Surrogate-model predictions

Ba₂Nb₅O₉(001) on top of Ti₅Si₄(001)
functional: ML-predicted r2SCAN+rVV10
work of separation per unit area: 2.07 J m⁻²

Sc₂Si₂O₇(110) on top of Si(100)
functional: ML-predicted r2SCAN+rVV10
work of separation per unit area: 0.69 J m⁻²

GaSb(111)A on top of SrCl₂(111)
functional: ML-predicted r2SCAN+rVV10
work of separation per unit area: 0.22 J m⁻²

MnPt(101) on top of Sr₂Si(010)
functional: ML-predicted r2SCAN+rVV10
remark: this method failed a lab check: work of separation
work of separation per unit area: 2.11 J m⁻²

Cmcm ScSi(010) on R-3m RbNdSe2(10-11)
functional: ML-predicted r2SCAN+rVV10
remark: this method failed a lab check: work of separation
work of separation per unit area: 0.68 J m⁻²

TaNi₃(100) on top of ZrNi₃(101̄0)
functional: ML-predicted r2SCAN+rVV10
work of separation per unit area: 4.88 J m⁻²

Fm-3m Rh2P(111) on Pm-3m TmAu(110)
functional: ML-predicted r2SCAN+rVV10
work of separation per unit area: 3.21 J m⁻²

TaP(001) on top of hexagonal C(0001)
functional: ML-predicted r2SCAN+rVV10
work of separation per unit area: 1.7 J m⁻²

Au(111) on top of CaPdF₆(011̄2)
functional: ML-predicted r2SCAN+rVV10
remark: this method failed a lab check: work of separation
work of separation per unit area: 0.64 J m⁻²

Ta₂C(0001) on top of MgB₂(101̄1)
functional: ML-predicted r2SCAN+rVV10
work of separation per unit area: 4.29 J m⁻²

Fd-3m ZnGa2O4(110) on Pnma SrZrO3(001)
functional: ML-predicted r2SCAN+rVV10
work of separation per unit area: 2.65 J m⁻²

Cu₃Sn(001) on top of Mo₂GaC(0001)
functional: ML-predicted r2SCAN+rVV10
work of separation per unit area: 3.66 J m⁻²

LaZn₅(0001) on top of TbMg(111)
functional: ML-predicted r2SCAN+rVV10
work of separation per unit area: 2.63 J m⁻²

Bi₂GeO₅(100) on top of CaZnF₄(001)
functional: ML-predicted r2SCAN+rVV10
work of separation per unit area: 1.67 J m⁻²

P6/mmm SrPd5(10-10) on Pnma IrGe(101)
functional: ML-predicted r2SCAN+rVV10
work of separation per unit area: 3.12 J m⁻²

Mo₂N(001) on top of BeSiN₂(100)
functional: ML-predicted r2SCAN+rVV10
remark: this method failed a lab check: work of separation
work of separation per unit area: 2.48 J m⁻²